Surrogate-model predictions

hexagonal Pd₂Ge(101̄0) on a hexagonal Sr(101̄1) substrate by ML-estimated r²SCAN+rVV10 → work of separation 2.21 J/m²
ferroelectric orthorhombic HfO₂(100) on a cubic SrF₂(111) substrate by ML-estimated r²SCAN+rVV10 → work of separation 1.07 J/m²
orthorhombic Mo₂C(010) on a tetragonal CuGaSe₂(101) substrate by ML-estimated r²SCAN+rVV10 (remark: this method failed a lab check: work of separation) → work of separation 2.48 J/m²
CrSi2-type TaGe₂(101̄0) on a tetragonal ZnCN₂(110) substrate by ML-estimated r²SCAN+rVV10 (remark: this method failed a lab check: work of separation) → work of separation 1.29 J/m²
hexagonal NbB₂(0001) on a CrB-type TaB(010) substrate by ML-estimated r²SCAN+rVV10 → work of separation 6.02 J/m²
Cmcm HfTe5(021) on R-3c InF3(01-12) by ML-estimated r²SCAN+rVV10 (remark: this method failed a lab check: work of separation) → work of separation 0.4 J/m²
W(110) on Na2O(111) (antifluorite structure) by ML-estimated r²SCAN+rVV10 (remark: this method failed a lab check: a work of adhesion's change between two substrates) → work of separation 0.53 J/m²
tetragonal Cu₂CdSnS₄(001) on a cubic GaAs(110) substrate by ML-estimated r²SCAN+rVV10 → work of separation 0.45 J/m²
orthorhombic WTe₂(001) on an orthorhombic V₂B₃(111) substrate by ML-estimated r²SCAN+rVV10 → work of separation 0.8 J/m²
Pnma Ni2Ge(100) on Fd-3m LuRh2(100) by ML-estimated r²SCAN+rVV10 → work of separation 3.38 J/m²
Pm-3m TbZn(100) on R-3m Tl2O(0001) by ML-estimated r²SCAN+rVV10 (remark: this method failed a lab check: work of separation) → work of separation 1.51 J/m²
bcc Cr(111) on an A15 Nb₃Au(111) substrate by ML-estimated r²SCAN+rVV10 → work of separation 4.26 J/m²